# Values estimated by a neural network (not first-principles results)

La2Ni4Ge3As (P4mm, No. 99) was studied in ML-r2SCAN, where its resistivity times mean free path along worst axis equals 15.2 ×10⁻¹⁶ Ω m².

Within ML-r2SCAN+rVV10 shifted to the HSE06 gap, NaScCl6 (R-3m, No. 166) is found to have a direct absorption at 589 nm of 0.0 per μm.

Within ML-r2SCAN+U, FrNiP3O9 (R3, No. 146) is found to have a mean field temperature of 2.56 K.

La5AsTe4 (I4/mmm, No. 139) was studied in ML-r2SCAN, where its interband ε2 (1.5 eV) equals 2.32.